Machine-learning estimates, not calculations

Formula	Theory	Remark	Work of separation [J/m²]
P63/mmc Ti2GaC(0001) on P4/mmm Sr2Nb5O9(001)	estimated r2SCAN+rVV10	-	2.52
Fddd Sc2S3(001) on Pm-3m CsBr(110)	estimated r2SCAN+rVV10	-	0.56
I4/mmm SrGa4(112) on Pa-3 RuTe2(100)	estimated r2SCAN+rVV10	this method failed a lab check: work of separation	1.44
HoTe(100)/body-centered cubic W(110) interface	estimated r2SCAN+rVV10	-	2.23
NdZn(110)/FeNi3(110) interface	estimated r2SCAN+rVV10	-	3.66
R-3m Pt3Te4(0001) on P4mm PbTiO3(100)	estimated r2SCAN+rVV10	this method failed a lab check: work of separation	0.44
NdCd(100)/SrTiO3(100) interface	estimated r2SCAN+rVV10	this method failed a lab check: work of separation	3.17
Nb3Sn(110)/Ag(110) interface	estimated r2SCAN+rVV10	-	2.93
NbFeSb(110)/rhombohedral MoS2(0001) interface	estimated r2SCAN+rVV10	-	0.75
ErSb(100)/TaNi3(010) interface	estimated r2SCAN+rVV10	-	3.33
CuZn(110) on TaB(101) (CrB structure)	estimated r2SCAN+rVV10	this method has passed no lab check, and failed one on pairs that react	3.34
Fm-3m Na2O(111) on Fd-3m Ge(100)	estimated r2SCAN+rVV10	-	0.4